Estimates from a network trained on simulations for materials that may not exist

ML-r2SCAN meta-GGA predicts that HgAl2Te4 in Fd-3m has a high-frequency dielectric constant ε_∞ (r2SCAN) of 11.5.
ML-r2SCAN meta-GGA predicts that a tetragonal Ga₇Au₂Ru(101) slab in P4/mnc has a vacuum work function of 4.33 eV.